Estimates, from a fitted model

For each compound: ML-estimated characteristic Debye temperature [K]; ML-estimated average atomic volume [Å³]; ML-estimated thermal conductivity [W/(m K)]; ML-estimated melting point [kelvin]; ML-estimated Young's modulus [GPa]
Ga4NbV2, 445 15.04 7.7 1517 227
cubic BaO2Sc (Fm-3m), 379 15.78 16.3 2141 142
monoclinic Mn3Se16Ta4 (C2/m), 187 22.3 2.36 1288 53
cubic Ti0.94Cu0.06Ge (P213), 460 15.92 8.7 1693 206
orthorhombic Co0.7GeIr0.3 (Pnma), 314 13.77 8.5 1383 200
CsIrTe, 142 32.8 2.99 1238 40.6
AlAu2Zr, 165 17.39 20.4 1558 72
Os3Si5Tm2, 340 15.90 9.1 2158 225